Y2RuPd (P4/mmm) | ML-r²SCAN | room-temperature resistivity: 9.0 μΩ cm
Bi$_{4}$As$_{3}$S (I$\bar{4}$2m, #121), neutral Bi vacancy, Bi-rich | ML-r²SCAN+rVV10 | E$_{form}$: -0.65 eV